crystal  space group  theory  remark  highest optical phonon frequency at Γ [1/cm]
hexagonal LuNdO3  P63cm  ML-PBE0  without LO-TO splitting  629
rhombohedral Zn3GeS6  R3  ML-DFT (r2SCAN)  without LO-TO splitting  392